Estimated by a model fitted to DFT

| Crystal | Space group | System | Method | Remark | Result |
|---|---|---|---|---|---|
| AlN | P63mc | Mg migration by the interstitial mechanism, wurtzite, charge 0 | estimated r2SCAN | - | migration barrier 1.38 eV |
| GaN (gallium(III) nitride) | P63mc | Ru_i migration, wurtzite, q=+4 | surrogate r2SCAN | - | migration barrier 2.12 eV |
| diamond cubic silicon | - | Mn_i-Zn_Si pair | estimated HSE06 | - | pair binding energy ((Zn_Si–Mn_i)^{+} from Zn_Si^{-} + Mn_i^{2+}, positive means attraction) 2.03 eV |
| HfO2 | Pca21 | Ag migration by the interstitial mechanism, polar orthorhombic, charge +2 | ML-estimated r2SCAN | - | migration barrier 1.78 eV |
| Al2O3 (aluminium oxide) | C2/m | P_i migration, θ-phase, q=+1 | estimated HSE06 | - | migration barrier 0.72 eV |
| 4H-silicon carbide | - | v_Si-Pt_C pair | surrogate HSE06 | shallow levels aren't counted | (0/-) CTL above the VBM 2.02 eV |
| monoclinic ZrO2 | P21/c | Ti on Zr's site next to interstitial C | surrogate HSE06 | shallow levels aren't counted | (2-/3-) CTL above the VBM 4.41 eV |
| hexagonal lanthanum(III) oxide | - | Na_i-Be_i pair | surrogate HSE06 | - | pair binding energy (Fermi energy at mid-gap, positive means attraction) -0.08 eV |
| diamond-cubic germanium | - | W_Ge-B_Ge pair | ML-predicted HSE06 | shallow levels aren't counted | (+/0) CTL above the VBM 0.57 eV |
| beta-Si3N4 | P63/m | P on N's site next to Zn on Si's site | ML-HSE06 | shallow levels aren't counted | (2+/0) CTL above the VBM 1.4 eV |
| HfZrO4 (HZO) | Pc | Cu_i-Ti_Zr pair, alloy in an ordered configuration | ML-estimated HSE06 | - | pair binding energy (Fermi level at the host's own trapped hole's level, positive means attraction) 0.27 eV |
| bixbyite indium sesquioxide | Ia-3 | v_In-S_O pair | estimated HSE06 | - | pair binding energy ((S_O–v_In)^{+} from S_O^{+} + v_In^{0}, positive means attraction) 4.85 eV |